ML-DFT-r2SCAN gives amorphous Nb51In29Sb20 oxide (remark: a learned potential made the glass) an ε(0) of 18.6.
ML-DFT-r2SCAN predicts that a dilute Ge solute in V [Im-3m] has a solution energy relative to the elemental solute of -1.35 eV.
ML-DFT-r2SCAN predicts that Sc4Rh3Pt [R-3m, #166] has a predicted Eg of 0.00 eV.
ML-DFT-r2SCAN predicts that Ni9Ge16Pt4Rh3 [P4/nmm, #129] has a plasma energy of 3.60 eV.